Surrogate-model predictions

formula, system, theory, migration barrier [eV]
tetragonal zirconium(IV) oxide, "interstitial iron (Feᵢ) diffusion, neutral charge state", estimated DFT-r2SCAN, 1.56